ML-r²SCAN with HSE06's shift gives a-Si$_{0.69}$Y$_{0.28}$Zn$_{0.03}$O$_{1.83}$ (remark: a learned potential made the glass; this method failed a lab check) an estimated Tauc gap of 6.45 eV.

ML-r²SCAN with HSE06's shift gives a-Ge$_{0.38}$Se$_{0.34}$La$_{0.28}$ (remark: a learned potential made the glass; this method failed a lab check) an estimated Tauc gap of 1.50 eV.

ML-r²SCAN with HSE06's shift gives a-Te$_{0.44}$Sb$_{0.36}$Ge$_{0.2}$ (remark: a learned potential made the glass; this method failed a lab check) an estimated Tauc gap of 0.41 eV.

ML-r²SCAN with HSE06's shift predicts that amorphous Sb26Mg8Te57Se9 (remark: a learned potential made the glass; this method failed a lab check) has an estimated Tauc gap of 0.77 eV.

ML-r²SCAN with HSE06's shift predicts that amorphous Cu60Si40 oxide (remark: a learned potential made the glass; this method failed a lab check) has an estimated Tauc gap of 3.98 eV.

ML-r²SCAN with HSE06's shift predicts that a-Hf$_{0.62}$Al$_{0.24}$Ti$_{0.08}$Si$_{0.06}$O$_{1.88}$ (remark: a learned potential made the glass; this method failed a lab check) has an estimated Tauc gap of 4.40 eV.

ML-r²SCAN with HSE06's shift gives a-Ga$_{0.42}$Se$_{0.41}$S$_{0.1}$P$_{0.07}$ (remark: a learned potential made the glass; this method failed a lab check) an estimated Tauc gap of 1.87 eV.

ML-r²SCAN with HSE06's shift gives amorphous Hf49Si24La15Mo12 oxynitride with 29% N (remark: a learned potential made the glass; this method failed a lab check) an estimated Tauc gap of 3.55 eV.

ML-r²SCAN with HSE06's shift gives amorphous Sr56B41Si3 oxide (remark: a learned potential made the glass; this method failed a lab check) an estimated Tauc gap of 5.54 eV.

ML-r²SCAN with HSE06's shift predicts that amorphous Sn84Na9B7 oxide (remark: a learned potential made the glass; this method failed a lab check) has an estimated Tauc gap of 2.38 eV.

ML-r²SCAN with HSE06's shift gives a-Si$_{0.55}$Se$_{0.3}$Sb$_{0.15}$ (remark: a learned potential made the glass; this method failed a lab check) an estimated Tauc gap of 1.14 eV.

ML-r²SCAN with HSE06's shift predicts that amorphous Al48La29Y23 oxynitride with 50% N (remark: a learned potential made the glass; this method failed a lab check) has an estimated Tauc gap of 3.47 eV.

ML-r²SCAN with HSE06's shift gives a-Hf$_{0.72}$Lu$_{0.23}$Zr$_{0.05}$O$_{1.89}$ (remark: a learned potential made the glass; this method failed a lab check) an estimated Tauc gap of 5.44 eV.

ML-r²SCAN with HSE06's shift predicts that a-Zr$_{0.6}$Pb$_{0.4}$O$_{1.6}$ (remark: a learned potential made the glass; this method failed a lab check) has an estimated Tauc gap of 3.38 eV.

ML-r²SCAN with HSE06's shift gives a-Zr$_{0.87}$Al$_{0.13}$O$_{1.94}$ (remark: a learned potential made the glass; this method failed a lab check) an estimated Tauc gap of 5.14 eV.

ML-r²SCAN with HSE06's shift predicts that a-Zr$_{0.62}$Ca$_{0.21}$Y$_{0.17}$O$_{1.7}$ (remark: a learned potential made the glass; this method failed a lab check) has an estimated Tauc gap of 5.25 eV.

ML-r²SCAN with HSE06's shift gives a-Si$_{0.62}$Zr$_{0.19}$P$_{0.1}$Ta$_{0.09}$O$_{2.1}$ (remark: a learned potential made the glass; this method failed a lab check) an estimated Tauc gap of 5.68 eV.

ML-r²SCAN with HSE06's shift predicts that a-Sb$_{0.3}$As$_{0.29}$S$_{0.28}$Se$_{0.13}$ (remark: a learned potential made the glass; this method failed a lab check) has an estimated Tauc gap of 1.09 eV.

ML-r²SCAN with HSE06's shift predicts that amorphous bismuth niobium aluminum oxynitride (Nb/(Bi+Nb+Al) = 0.21, Al/(Bi+Nb+Al) = 0.19, N/(N+O) = 0.46) (remark: a learned potential made the glass; this method failed a lab check) has an estimated Tauc gap of 2.57 eV.

ML-r²SCAN with HSE06's shift gives amorphous B55Al25Ca12As8 oxide (remark: a learned potential made the glass; this method failed a lab check) an estimated Tauc gap of 6.00 eV.

ML-r²SCAN with HSE06's shift gives amorphous B52Si40Ba8 oxynitride with 36% N (remark: a learned potential made the glass; this method failed a lab check) an estimated Tauc gap of 5.14 eV.

ML-r²SCAN with HSE06's shift predicts that amorphous Si76Ca13Y11 oxynitride with 82% N (remark: a learned potential made the glass; this method failed a lab check) has an estimated Tauc gap of 4.35 eV.

ML-r²SCAN with HSE06's shift gives a-Ge$_{0.53}$S$_{0.35}$Te$_{0.12}$ (remark: a learned potential made the glass; this method failed a lab check) an estimated Tauc gap of 0.58 eV.

ML-r²SCAN with HSE06's shift predicts that a-Se$_{0.89}$Ge$_{0.08}$Si$_{0.03}$ (remark: a learned potential made the glass; this method failed a lab check) has an estimated Tauc gap of 1.58 eV.